All values below are estimates from a machine-learned model of what the named method would give, not calculations or measurements. Some random noise has been added.

System: a defect pair of Sb incorporated on the Sn sublattice and Mo incorporated on the Sn sublattice in rutile tin dioxide (P4<sub>2</sub>/mnm, no. 136); functional: ML-HSE06 hybrid DFT; E<sub>bind</sub> for neutral pair from neutral constituents (> 0 is attractive): 1.4 eV.
Note on one vanadium atom in an interstitial position at the SiGe(001) face beneath a layer of WSi2 (remark: an idealized interface): segregation energy (minimum dopant energy over interface sites minus its energy within the semiconductor) with ML-r2SCAN meta-GGA is -2.51 eV.
This section concerns the In$_{Al}$–Mo$_{i}$ complex in theta-Al$_2$O$_3$, whose pairing energy for neutral defects (positive means attraction) in ML-HSE06 hybrid DFT is 1.1 eV.
We consider the sodium–oxygen complex (Na_Ga–Oᵢ) in GaSb, for which the ML-HSE06 hybrid DFT E_bind (neutral defects, positive if bound) is 1.07 eV.
Checked the ML-HSE06 hybrid DFT association energy (neutral pair from neutral constituents, energy released on pairing) for a nearest-neighbor Al_i–Si_S pair in 2H-MoS2 and got about 2.22 eV.
If ML-r2SCAN meta-GGA is used for In occupying one Si site located at the Si(001)/Ta2C boundary (remark: an idealized interface), the resulting dopant segregation energy (best interface site relative to the semiconductor interior, negative if the interface is preferred) is -1.2 eV.
For the Au(001)/rutile-structured ZnF2(110) interface after the addition of 3.9 Mg atoms per square nanometre (remark: this method failed a lab check: a work of adhesion's change between two substrates), the ML-r2SCAN+rVV10 impurity-modified work of separation is about 1.1 J/m^2.
According to ML-HSE06 hybrid DFT, the binding energy (positive if they attract) (between neutral defects) for the carbon–barium complex (Cᵢ–Ba_B) in cubic BAs (No. 216) equals 1.29 eV.
